Surrogate-model predictions for materials that may not exist (not calculations):

Within ML-r2SCAN, Hf<sub>3</sub>NH<sub>3</sub> (space group #160) is found to have a volumetric mass density of 12.5 g cm⁻³.
La<sub>15</sub>YSc<sub>16</sub>O<sub>48</sub> (space group #155) was studied in ML-HSE06, where its volumetric mass density equals 5.69 g cm⁻³.
Within ML-r2SCAN, Ta<sub>2</sub>W<sub>2</sub>C<sub>3</sub> (space group #139) is found to have a volumetric mass density of 15.6 g cm⁻³.
Within ML-r2SCAN, W<sub>3</sub>Ni<sub>3</sub>Ge (space group #156) is found to have a volumetric mass density of 14.4 g cm⁻³.
Within ML-r2SCAN, W3ReC4 (space group P63/mmc) is found to have a volumetric mass density of 15.6 g cm⁻³.
BaMgTi<sub>2</sub>O<sub>6</sub> (space group #146) was studied in ML-r2SCAN+U, where its volumetric mass density equals 4.77 g cm⁻³.
KRbGa<sub>2</sub>Cl<sub>8</sub> (space group #148) was studied in ML-r2SCAN+rVV10, where its volumetric mass density equals 2.64 g cm⁻³.
Within ML-r2SCAN+rVV10, Nd<sub>2</sub>LaAl<sub>3</sub>O<sub>9</sub> (space group #185) is found to have a volumetric mass density of 6.00 g cm⁻³.
Within ML-r2SCAN, Na<sub>5</sub>Li<sub>5</sub>Mn<sub>4</sub>Te<sub>4</sub> (space group #10) is found to have a volumetric mass density of 3.45 g cm⁻³.
Within ML-r2SCAN, Fe<sub>3</sub>CoSi<sub>2</sub> (space group #194) is found to have a volumetric mass density of 7.02 g cm⁻³.
Within ML-r2SCAN, Ag<sub>2</sub>NiSb (space group #139) is found to have a volumetric mass density of 9.7 g cm⁻³.
Within ML-r2SCAN+rVV10, C5H5AlF4KNO (space group Pbcm) is found to have a volumetric mass density of 1.98 g cm⁻³.
Mn<sub>2</sub>SiSe<sub>4</sub>O<sub>2</sub> (space group #1) was studied in ML-r2SCAN+rVV10, where its volumetric mass density equals 4.43 g cm⁻³.
Within ML-r2SCAN+U, Ho<sub>2</sub>GaAlO<sub>6</sub> (space group #160) is found to have a volumetric mass density of 7.98 g cm⁻³.
Within ML-r2SCAN+rVV10, Pb<sub>2</sub>MgS<sub>3</sub> (space group #11) is found to have a volumetric mass density of 6.31 g cm⁻³.
MnFe<sub>3</sub>B<sub>5</sub> (space group #63) was studied in ML-r2SCAN, where its volumetric mass density equals 6.39 g cm⁻³.